A fitted model's guesses for possibly hypothetical materials (not calculations).

Within ML-r2SCAN with HSE06 band edges, S on In's site in NaInS2 in I-42d (remark: further charges may be stable) is found to have a trap level E_t − E_v (0/-) of 1.55 eV.
a-Al0.7Ga0.3O1.29N0.14 on a GaN substrate was studied in ML-r2SCAN with hybrid band edges (remark: a learned potential made the glass; this method failed a lab check), where its ΔE_c (Al0.7Ga0.3O1.29N0.14 minus GaN) equals 1.60 eV.